Provenance: each value below was estimated by a machine-learned model emulating the named method, and none was calculated or measured. Some random noise has been added.

Evaluating the interfacial segregation energy for indium occupying one Si site at the buried interface of Mo-covered SiGe(001) (remark: an idealized interface) with ML-DFT (r2SCAN) gives about -1.1 eV.
The short answer is that the ML-hybrid DFT (HSE06) neutral-interstitial binding energy for the Cr_i defect attached to a monovacancy with one Mg substituted in its first shell in α-Ge is 2.7 eV.
Estimated binding energy (positive if they attract) (between neutral defects) for substitutional La on the In site complexed with Fe in an interstitial position (La<sub>In</sub>–Fe<sub>i</sub>) in CuAu-I ordered In<sub>0.5</sub>Ga<sub>0.5</sub>As (P-4m2, ordered alloy) (ML-hybrid DFT (HSE06)): 0.8 eV.
For reference, the ML-hybrid DFT (HSE06) binding energy (positive if they attract) (between neutral defects) for a Sr monovacancy paired with Br on the O site in antiferrodistortive SrTiO3 is 4.0 eV.
Q: What is the ML-DFT (r2SCAN) impurity-modified work of separation for Pd(111) deposited over chlorine at 0.58 monolayer coverage on MoC(10-10) (tungsten carbide structure) (remark: not checked against measurements)? A: 0.4 J m-2.
For the pair binding energy (positive = bound) for neutral pair from neutral constituents of the La-Al pair (La_Ge–Alᵢ) in zinc blende Si₀.₅Ge₀.₅ (ordered arrangement of the alloy atoms), ML-hybrid DFT (HSE06) yields 2.81 eV.
ML-hybrid DFT (HSE06) | the P-C pair (P_In–C_i) in cubic In2O3 | binding energy (positive if they attract) (between neutral defects) | 0.8 eV
